Estimated by a model fitted to DFT

Calculations on substitutional nitrogen on the oxygen sublattice beside a Br_O substitution in monoclinic HfO2 (P21/c) with ML-estimated HSE06 yield a binding energy (positive if they attract) (Fermi level at mid-gap) of 0.42 eV.